Machine-learning estimates, not calculations

Calculations on PdCoO2 (0001) on top of YGe (001) with ML-predicted r2SCAN+rVV10 yield a W_sep of 3.94 J m-2.
Calculations on YB2 (10-11) on top of tetragonal BaTiO3 (110) with ML-predicted r2SCAN+rVV10 (remark: this method failed a lab check: work of separation) yield a W_sep of 1.53 J m-2.
With ML-predicted r2SCAN+rVV10, we obtain for Zn (0001) on top of Na2O (111) (remark: this method failed a lab check: a work of adhesion's change between two substrates) a W_sep of 0.64 J m-2.
With ML-predicted r2SCAN+rVV10, we obtain for cubic CsPbBr3 (100) on top of MgSe (100) a W_sep of 0.39 J m-2.